Properties predicted by machine learning for possibly hypothetical materials.

When the interface between Ca(111) and KCl(110) (rock salt structure) is calculated with ML-r²SCAN+rVV10 with HSE06 band edges, the n-type Schottky barrier is 1.00 eV. When V(110) on BaO-ended BaSnO3(001) (cubic perovskite structure) is calculated with ML-r²SCAN+rVV10 with HSE06 band edges, the n-type Schottky barrier is -0.74 eV. We ran ML-r²SCAN+rVV10 with HSE06 band edges on the interface between CuAu(101) and ZrO2(111) (baddeleyite structure) and found that its n-type Schottky barrier is 1.57 eV. We ran ML-r²SCAN+rVV10 with HSE06 band edges on the interface between NiAl(110) and SiO2(101) (α-cristobalite structure) and found that its n-type Schottky barrier is 3.93 eV. When the interface between W(110) and MgSiN2(100) (β-NaFeO2 structure) is calculated with ML-r²SCAN+rVV10 with HSE06 band edges, the n-type Schottky barrier is 2.79 eV. When the interface between Ce(111) and LaAlO3(10−14) (rhombohedral perovskite structure) is calculated with ML-r²SCAN+rVV10 with HSE06 band edges, the n-type Schottky barrier is 0.89 eV. We ran ML-r²SCAN+rVV10 with HSE06 band edges on the interface between Ag(001) and NaCl(110) (rock salt structure) and found that its n-type Schottky barrier is 2.62 eV. When the interface between TiAl(101) and ZrSiO4(101) (zircon structure) is calculated with ML-r²SCAN+rVV10 with HSE06 band edges, the n-type Schottky barrier is 2.05 eV.